Q: What does ML-r2SCAN meta-GGA give for a neutral N vacancy in GaScN2 [P-4m2] (N-rich)?
A: The formation energy E_f is 3.63 eV.